Estimates from a network trained on simulations for real and hypothetical materials (not first-principles results).

[ML-DFT-r2SCAN] amorphous Mg62Al24Hf14 oxide (remark: a learned potential made the glass): static dielectric constant ε0 = 11.4
[ML-DFT-r2SCAN] a-Sn0.7Al0.2Ge0.1O1.9 (remark: a learned potential made the glass): static dielectric constant ε0 = 13.2
[ML-DFT-r2SCAN] amorphous zirconium yttrium oxynitride (Y/(Zr+Y) = 0.42, N/(N+O) = 0.08) (remark: a learned potential made the glass): static dielectric constant ε0 = 22.4
[ML-DFT-r2SCAN] amorphous Si86Ta14 oxynitride with 68% N (remark: a learned potential made the glass): static dielectric constant ε0 = 9.0
[ML-DFT-r2SCAN] amorphous lanthanum yttrium hafnium silicon oxynitride (Y/(La+Y+Hf+Si) = 0.31, Hf/(La+Y+Hf+Si) = 0.23, Si/(La+Y+Hf+Si) = 0.12, N/(N+O) = 0.22) (remark: a learned potential made the glass): static dielectric constant ε0 = 21.0
[ML-DFT-r2SCAN] a-Ti0.45Zr0.3La0.25O1.88 (remark: a learned potential made the glass): static dielectric constant ε0 = 25.7
[ML-DFT-r2SCAN] a-Lu0.49Ti0.19Sr0.17Bi0.15O1.51 (remark: a learned potential made the glass): static dielectric constant ε0 = 17.5
[ML-DFT-r2SCAN] a-Zr0.51Ge0.49O2 (remark: a learned potential made the glass): static dielectric constant ε0 = 14.1
[ML-DFT-r2SCAN] a-Ge0.41Se0.32As0.27 (remark: a learned potential made the glass): static dielectric constant ε0 = 18.9
[ML-DFT-r2SCAN] amorphous Ni89Ti11 oxide (remark: a learned potential made the glass): static dielectric constant ε0 = 14.0
[ML-DFT-r2SCAN] amorphous Ge19Sb16S37Se28 (remark: a learned potential made the glass): static dielectric constant ε0 = 10.6
[ML-DFT-r2SCAN] amorphous As52Sn29Al16Zn3 oxide (remark: a learned potential made the glass): static dielectric constant ε0 = 9.7